Machine-learning estimates, not calculations

At the surrogate r2SCAN+rVV10 level, tetragonal CoPt(100) on an orthorhombic LaAsTe(100) substrate (remark: this method failed a lab check: work of separation) shows a work per unit area to separate the interface into two free surfaces of 2.39 J/m^2. According to surrogate r2SCAN+rVV10, tetragonal Fe₂B(001) on a tetragonal Hf₃Ge₂(100) substrate has a work per unit area to separate the interface into two free surfaces of 4.12 J/m^2.